Estimates, from a fitted model

Columns: ML-estimated ε_∞; ML-estimated average atomic volume [Å³ per atom]
InHSO5 = 2.9 11.50
CdPbBr4 = 4.5 30.8
Ti0.9Sn0.1S2 = 14 19.55
Sm2NiO4 = 4.7 12.60
Lu2CuO4 = 5.8 11.93
LiMnF3 = 2.0 11.24
CaCo3O4 = 4.9 10.77
IN = 5.9 27.8